Task: estimate the ML-HSE06 result for antisite S on the Cu sublattice (S_Cu) in yttrium copper sulfide (YCuS2) in I-42d, #122 (remark: further charges may be stable).
Answer: transition level above valence band (+1/0) 0.49 eV

Q: What does ML-r2SCAN with HSE06 band edges give for a Pd dopant on a Zn site (Pd_Zn) in lanthanum zinc titanium oxide (La2ZnTiO6) in P2_1/c, #14 (remark: further charges may be stable)?
A: The transition level above valence band (+1/0) is 2.69 eV.

Q: What does ML-DD-RSH-CAM give for interstitial O (O_i) in barium strontium niobium oxide (Ba9SrNb6O25) in R-3m, #166 (remark: further charges may be stable)?
A: The transition level above valence band (+1/0) is 1.85 eV.

Q: What does ML-r2SCAN with HSE06 band edges give for B on O's site in Cu2O in Pn-3m (remark: further charges may be stable)?
A: The transition level above valence band (+1/0) is 0.52 eV.

Q: What does ML-HSE06 give for a Se vacancy (V_Se) in Bi2Te2Se in R-3m, #166 (remark: further charges may be stable)?
A: The transition level above valence band (+1/0) is 0.66 eV.

Q: What does ML-r2SCAN with HSE06 band edges give for interstitial Al in La3Al5O12 in Ia-3d (remark: further charges may be stable)?
A: The transition level above valence band (+1/0) is 5.31 eV.

Q: What does ML-DD-RSH-CAM give for an O vacancy (V_O) in yttrium bismuth oxide (Y3BiO7) in P-1, #2 (remark: further charges may be stable)?
A: The transition level above valence band (+1/0) is 2.64 eV.

Q: What does ML-r2SCAN with HSE06 band edges give for interstitial P in GaIn4P5 in Imm2 (remark: further charges may be stable)?
A: The transition level above valence band (+1/0) is 0.82 eV.

Task: estimate the ML-r2SCAN with HSE06 band edges result for a Ga dopant on a Ba site (Ga_Ba) in barium molybdenum oxide (BaMo3O10) in P2_1/c, #14 (remark: further charges may be stable).
Answer: transition level above valence band (+1/0) 2.90 eV

Task: estimate the ML-HSE06 result for a Mn dopant on a Mg site (Mn_Mg) in magnesium zinc oxide (MgZn2O3) in Imm2, #44 (remark: further charges may be stable).
Answer: transition level above valence band (+1/0) 1.44 eV

Q: What does ML-DD-RSH-CAM give for interstitial Li in LiCaP3O9 in P-1 (remark: further charges may be stable)?
A: The transition level above valence band (+1/0) is 8.55 eV.

Task: estimate the ML-HSE06 result for O vacancy in La3YO6 in Cmc21 (remark: further charges may be stable).
Answer: transition level above valence band (+1/0) 4.44 eV